Estimates, from a fitted model

# ML-estimated band gap [electron volts]; ML-estimated thermal conductivity [W/m·K]
PbTi₀.₂₁Sn₀.₇₉O₃ = 3.45, 1.76
YbIO = 2.79, 2.67
B2Te = 1.64, 53
Li₂SiTeO₆ = 5.12, 4.19
Rb₄Na₆Cd₃Si₆Se₂₀ = 2.68, 0.57
Ga₀.₉₉Al₀.₀₁I₃ (P2₁/c) = 2.96, 1.08
Ca₀.₁₅Sr₂.₈₅InP₃ = 1.36, 1.36
Ga₆TePbO₁₂ = 3.71, 1.99
Sr₀.₁Eu₁.₉O₃ = 3.99, 3.13
Si2SnN4 (Fd-3m) = 3.38, 14.7
Tm₂GeB₂O₈ = 6.01, 4.05
Pb0.2Ba0.8Se = 2.09, 0.96
MnSbS = 1.08, 2.73
Cr2Se2O7 = 3.05, 3.51
GaP₃Br₃N₃Cl₆ = 3.71, 1.17
NiSe₀.₂₅S₀.₇₅ = 0.12, 9.7